Estimates for ideal, clean interfaces

Within estimated r²SCAN+rVV10, AlGa3N4(010) [Cm] [wurtzite (11-20)] with an Ir(100) [Fm-3m] overlayer (remark: this method failed a lab check: work of separation) is found to have an interface separation energy of 2.82 J/m2.
Al2O3(0001) [R-3c] with a Ta2C(0001) [P-3m1] overlayer was studied in estimated r²SCAN+rVV10 (remark: this method failed a lab check: work of separation), where its interface separation energy equals 1.55 J/m2.
Cu2GeTe3(010) [Imm2] with a Nb3Te(110) [Pm-3n] overlayer was studied in estimated r²SCAN+rVV10, where its interface separation energy equals 2.69 J/m2.
Bi(0001) [R-3m] with a LaNi2(111) [Fd-3m] overlayer was studied in estimated r²SCAN+rVV10, where its interface separation energy equals 1.49 J/m2.